Provenance: each value below was estimated by a machine-learned model emulating the named method, and none was calculated or measured. Some random noise has been added.

With exchange and correlation described by ML-estimated r2SCAN+rVV10, the work of adhesion (energy per area to part the interface into relaxed surfaces, leaving the impurity where the energy is lower) for Sn(100) bonded to LiNbO3(11-20) (lithium niobate structure) with B at 8.2 atoms per nm² in between (remark: this method failed a lab check: a work of adhesion's change between two substrates) is 0.6 J/m2.
When Cu(001) in contact with W2C(111) (ζ-Fe2N structure) across an interface containing 12.2 atoms/nm² of H (remark: this method has passed no lab check, and failed one on pairs that react) is treated with ML-estimated r2SCAN+rVV10, the work of adhesion (energy per area to part the interface into relaxed surfaces, leaving the impurity where the energy is lower) is about 2.35 J/m².
For the interface between RuAl(110) and CrB-type TaB(111) containing 12.8 atoms/nm² of Mn (remark: not checked against measurements), the relaxed work of separation (impurity left on the energetically preferred surface) expected from ML-estimated r2SCAN is 4.3 J/m2.
With the ML-estimated r2SCAN+rVV10 functional, the impurity-modified work of separation for Pd(001) on W-ended CuAl2-type W2B(001) with 1/4 ML of Cl between them (remark: this method has passed no lab check, and failed one on pairs that react) works out to 3.0 J/m².
ML-estimated r2SCAN | Ag(111) on spinel-type MgAl2O4(001) with 9.2 atoms/nm² of Cl where the two meet (remark: not checked against measurements) | interfacial work of separation (both surfaces relaxed, impurity retained by the one that binds it more strongly) | 0.40 J/m²
